{"compound": "Sc5GeSb2Se2", "space_group": "P2", "system": "(010) surface", "method": "ML-RPBE", "O adsorption energy (RPBE) [eV]": -1.10}
{"compound": "Hg0.3125Zn0.6875Se/Al0.5625Ga0.4375As on GaAs(001)", "method": "ML-HSE06 + spin-orbit coupling", "remark": "this method failed a lab check", "conduction band offset ΔE_c (positive if lower in Hg0.3125Zn0.6875Se) [eV]": 0.96}